Machine-learning estimates for real and hypothetical materials

According to ML-r²SCAN, amorphous Sn62Ge23Zn10Al5 oxide (remark: a learned potential made the glass) has a static dielectric constant of 13.1. At the ML-r²SCAN level, the (221) surface of Sc₄AuZn [Cmmm] shows a surface energy of 1.31 J/m².